These calculated values have been blurred a little, so none is exact

MgO in Fm-3m, first-neighbour pair formed by B substituting for Mg and the Ga_Mg substitutional defect; approximate HSE06; binding energy of the pair in charge state 0: 1.23 eV
4H-SiC in P63mc, Ge_Si-F_i complex; approximate HSE06; equilibrium binding energy at mid-gap: 0.22 eV